# Surrogate-model predictions for known or invented materials (not calculations)

BaBi2O4 in C2/m, Na on Ba's site
functional: ML-HSE
remark: further charges may be stable
transition level above valence band (0/-1): 0.53 eV

tetragonal CuGa2AsS2 in I-4m2, Cl(S) defect
functional: ML-DD-RSH-CAM
remark: further charges may be stable
transition level above valence band (0/-1): 1.61 eV

tetragonal ordered In0.5Al0.5P in P-4m2, v(P) defect
functional: ML-r2SCAN with HSE06 band edges
remark: further charges may be stable
transition level above valence band (0/-1): 1.68 eV

o-HfO2 in Pca21, Cu(Hf) defect
functional: ML-PBE0
remark: further charges may be stable
transition level above valence band (0/-1): 1.30 eV

SiO2 in Pca21, Al on Si's site
functional: ML-r²SCAN
remark: further charges may be stable
transition level above valence band (0/-1): 2.30 eV

Ca3(BO3)2 in R-3c, Be on B's site
functional: ML-DD-RSH-CAM
remark: further charges may be stable
transition level above valence band (0/-1): 2.71 eV

orthorhombic ordered Ga0.2Al0.8Sb in Imm2, Mg(Ga) defect
functional: ML-r2SCAN+rVV10 with HSE06 band edges
remark: further charges may be stable
transition level above valence band (0/-1): 0.01 eV

tetragonal CuAlGeS4 in I-4, Ge(Al) defect
functional: ML-HSE
remark: further charges may be stable
transition level above valence band (0/-1): 2.16 eV

orthorhombic tin telluride (SnTe) in Pnma, N(Te) defect
functional: ML-HSE
remark: further charges may be stable
transition level above valence band (0/-1): 0.00 eV

cubic ordered GaSb0.25As0.75 in P-43m, C(As) defect
functional: ML-r2SCAN+rVV10 with HSE06 band edges
remark: further charges may be stable
transition level above valence band (0/-1): 0.04 eV

ZnBe3Se4 in P-43m, Li on Zn's site
functional: ML-HSE
remark: further charges may be stable
transition level above valence band (0/-1): 0.21 eV

SrHg2O2Cl2 in P21/c, Li on Hg's site
functional: ML-DD-RSH-CAM
remark: further charges may be stable
transition level above valence band (0/-1): 2.12 eV

Ca3B2N4 in Pnnm, C on N's site
functional: ML-HSE
remark: further charges may be stable
transition level above valence band (0/-1): 1.40 eV

tetragonal BeSiAs2 in I-42d, Li(Be) defect
functional: ML-HSE
remark: further charges may be stable
transition level above valence band (0/-1): 0.05 eV

Sc2TeSe2 in Immm, Fe on Sc's site
functional: ML-HSE
remark: further charges may be stable
transition level above valence band (0/-1): 0.29 eV

Ag2ZnSnTe4 in P21212, N on Te's site
functional: ML-HSE
remark: further charges may be stable
transition level above valence band (0/-1): 0.04 eV

Be2SnGeAs4 in I-4, Li on Be's site
functional: ML-r2SCAN with HSE06 band edges
remark: further charges may be stable
transition level above valence band (0/-1): 0.03 eV

rhombohedral copper scandium oxide (CuScO2) in R-3m, N(O) defect
functional: ML-HSE
remark: further charges may be stable
transition level above valence band (0/-1): 0.63 eV

orthorhombic strontium oxide (SrO3) in Aea2, N(O) defect
functional: ML-r2SCAN with HSE06 band edges
remark: further charges may be stable
transition level above valence band (0/-1): 3.15 eV

MgAl2Te4 in I-4, Mg on Al's site
functional: ML-r2SCAN+rVV10 with HSE06 band edges
remark: further charges may be stable
transition level above valence band (0/-1): 0.44 eV

triclinic ordered GeSe0.75S0.25 in P-1, Cl(Se) defect
functional: ML-r2SCAN+rVV10 with HSE06 band edges
remark: further charges may be stable
transition level above valence band (0/-1): 1.25 eV

cubic sodium cadmium fluoride (Na6CdF8) in Fm-3m, Cd(Na) defect
functional: ML-HSE
remark: further charges may be stable
transition level above valence band (0/-1): 6.23 eV

CdIn4P4S in R3m, N on S's site
functional: ML-HSE
remark: further charges may be stable
transition level above valence band (0/-1): 0.04 eV

monoclinic AgAlGe2O6 in C2/c, Mn(Al) defect
functional: ML-r2SCAN with HSE06 band edges
remark: further charges may be stable
transition level above valence band (0/-1): 1.99 eV

tetragonal silver magnesium indium selenide (AgMg2InSe4) in I-42m, v(In) defect
functional: ML-HSE
remark: further charges may be stable
transition level above valence band (0/-1): 1.15 eV

orthorhombic praseodymium aluminum oxide (Pr3AlO6) in Cmc21, v(O) defect
functional: ML-r2SCAN with HSE06 band edges
remark: further charges may be stable; 4f levels left out
transition level above valence band (0/-1): 5.24 eV

orthorhombic Si in Cmcm, Al(Si) defect
functional: ML-DD-RSH-CAM
remark: further charges may be stable
transition level above valence band (0/-1): 0.01 eV

monoclinic In2CuAg3TeS5 in P21, N(Te) defect
functional: ML-HSE
remark: further charges may be stable
transition level above valence band (0/-1): 0.21 eV

monoclinic calcium indium fluoride (CaInF5) in C2/c, Mg(In) defect
functional: ML-DD-RSH-CAM
remark: further charges may be stable
transition level above valence band (0/-1): 4.74 eV

YTaO4 in P2/c, Ti on Ta's site
functional: ML-r2SCAN with HSE06 band edges
remark: further charges may be stable
transition level above valence band (0/-1): 1.08 eV

orthorhombic titanium tin oxide (TiSn3O8) in Immm, Al(Ti) defect
functional: ML-r2SCAN with HSE06 band edges
remark: further charges may be stable
transition level above valence band (0/-1): 0.79 eV

tetragonal AgInGeTe4 in I-4, Cr(In) defect
functional: ML-r2SCAN+rVV10 with HSE06 band edges
remark: further charges may be stable
transition level above valence band (0/-1): 0.63 eV